Crystal & Symmetry & Case & Functional & Remark & Result \\
\hline
In$_{0.1875}$Ga$_{0.8125}$N/ZnO heterostructure, (0001) orientation, at the in-plane lattice constant of GaN & - & - & ML-HSE06 + SOC & this method failed a lab check & hole barrier from the first layer into the second 0.12 eV \\
La6RhMg & I4/mmm & - & ML-DFT (r2SCAN) & - & estimated band gap 0.00 eV \\
Br7 Na4 Tl1 Xe1 & Immm, No. 71 & - & ML-r2SCAN+rVV10 & - & electron effective mass 0.73 electron masses \\
SiSbSe & C2/m & - & ML-r2SCAN and r2SCAN+rVV10 & - & static dielectric constant 10.1 \\
Hg0.5625Cd0.4375S/Zn0.125Mg0.875Se on InP(001) & - & - & ML-HSE06 + SOC & this method failed a lab check & hole barrier from the first layer into the second 0.53 eV \\
B9 Ga1 In2 N12(112) surface & P1, No. 1 & - & ML-DFT (r2SCAN) & - & surface energy 1.80 J/m² \\
TiIr/c-BN(110) Schottky contact & - & - & ML-DFT (r2SCAN) & - & interface energy 2.91 J/m² \\
Sb$_{36}$Ge$_{24}$Se$_{33}$Te$_{7}$ glass & - & - & an ML model of a learned potential & - & density 5.31 g/cm³ \\
YAgS$_{2}$ (yttrium silver sulfide) & P3$_{2}$21, No. 154 & - & ML-hybrid DFT (HSE06) & - & electronic permittivity 6.41 \\
CrZr$_{3}$N$_{6}$ (chromium zirconium nitride) & Cmc2$_{1}$, No. 36 & antisite Zr on the Cr sublattice (Zr$_{\mathrm{Cr}}$), growth conditions giving the lowest defect formation energy & ML-r2SCAN with HSE06 band edges & further charges may be stable & formation energy with Fermi level in mid gap 2.30 eV \\
Si$_{0.125}$Ge$_{0.875}$/AlAs$_{0.375}$P$_{0.625}$ heterostructure, (110) orientation, at the in-plane lattice constant of Si$_{0.03125}$Ge$_{0.96875}$ & - & - & ML-HSE06 + SOC & this method failed a lab check & electron barrier from the first layer into the second -0.17 eV \\
Bi2 Hf3 O13 Rb4 Sr2 & R$\bar{3}$m, No. 166 & - & ML-DFT (r2SCAN) & without LO-TO splitting & highest zone-center phonon 720 cm⁻¹ \\
As1 I4 La5 & C2/m, No. 12 & - & ML-DFT (r2SCAN) & - & bulk modulus 38.7 GPa \\
Zr3TaC4 & R-3 & - & ML-DFT (r2SCAN) & - & plasma energy in r2SCAN 4.81 eV \\
Ge1 Ni7 & I4/mmm, No. 139 & - & ML-DFT-PBEsol & - & phonon-limited resistivity at 300 K 8.8 μΩ cm \\
ordered CdSe$_{0.25}$S$_{0.75}$ & R3m, No. 160 & interstitial H atom (H$_{\mathrm{i}}$) & ML-DD-RSH-CAM & further charges may be stable & transition level above valence band (0/-1) 2.35 eV \\